Estimates, from a fitted model

For each compound: ML-estimated enthalpy of formation [eV/atom]; ML-estimated volume per atom [Å³/atom]; ML-estimated thermal conductivity [W/(m K)]; ML-estimated modulus of rigidity [GPa]
GeO3 [Pm-3n, No. 223] = -1.08 13.74 8.4 34.1
Pr12CdC6Cl19 = -2.01 24.9 1.00 19.5
KRb2SiF7 = -3.33 16.32 0.87 13.8
SrBr2·H2S = -1.35 21.7 0.89 11.8
VCu2Sn [Fm-3m, No. 225] = -0.04 14.58 15.9 39.9
SrTa6O16 = -3.16 12.74 2.70 40.8
Mn3Bi2(SiO4)3 = -2.36 12.77 1.82 48.6
MgGd2O4 = -3.56 13.02 3.06 76
InIr = -0.20 16.49 33.7 49.5
Cu0.98Zn0.02AsO5.5H4 = -1.13 9.74 2.72 22.6
ScGaH6 = -0.12 8.92 4.17 26.5
CaPbGeH2O5 = -1.82 12.56 1.37 27.7
Na3LiGeO4 = -2.08 12.59 2.19 29.9
MoBr4 = -0.68 28.6 1.77 8.2
SbF5 = -2.26 15.06 2.57 14.5
OsSb3 = -0.19 23.7 6.0 63